At the ML-r2SCAN+U level, Al2MgGe4O12 (space group C2) shows a CBM effective mass of 0.39 m0.

At the ML-HSE06 level, the (10-11) surface of BaSrHg2As2F2 (space group R32) (from the bulk band edges) shows a valence band maximum below the vacuum level of 4.19 eV.

According to an ML model of the study of adsorption in HSE06 (starting from r2SCAN's structures), the ZnRb2SiSeS3 (010) surface (space group Cm) has an energy of hydrogen adsorption with the Heyd–Scuseria–Ernzerhof (HSE06) functional of 1.59 eV.

According to ML-r2SCAN, the Re4AlO12 (11-2) surface (space group P21/c) has a work function Φ of 5.63 eV.

According to ML-HSE06+SOC, Ga0.625In0.375As/aluminum arsenide on GaAs(001) (remark: this method failed a lab check) has a CBM of AlAs relative to In0.375Ga0.625As of 0.44 eV.

At the ML-r2SCAN level, HfBa2OS3 (space group Pnnm) shows an estimated E_gap of 2.18 eV.

At the ML-r2SCAN+rVV10 level, amorphous Se71Zn29 oxynitride with 48% N (remark: a learned potential made the glass) shows a mass per unit volume of 4.26 g cm⁻³.

At the ML-r2SCAN with hybrid band edges level, a film of amorphous Ta0.9Si0.1O2.45 on SiGe3 (remark: a learned potential made the glass; this method failed a lab check) shows a conduction band offset (CBO, barrier for electrons) of 1.23 eV.

At the ML-r2SCAN level, SiO2/HfO2 (amorphous, oxide dipole layer with B/Hg = 75/25) (remark: a learned potential made the glass; this method failed a lab check; the HfO2 is largely crystalline) shows a shift in threshold voltage of -0.569 V.

At the ML-HSE06 level, Ag12Zn3CuK2 (space group P21/m) shows an estimated E_gap of 0.00 eV.

According to ML-HSE06+SOC, Al0.9375Ga0.0625As0.9375Sb0.0625/In0.0625Al0.9375P on GaAs(001) (remark: this method failed a lab check) has a CBM of In0.0625Al0.9375P relative to Al0.9375Ga0.0625As0.9375Sb0.0625 of -0.39 eV.

At the ML-r2SCAN+rVV10 level, amorphous P31Si39S30 (remark: a learned potential made the glass) shows a mass per unit volume of 2.41 g cm⁻³.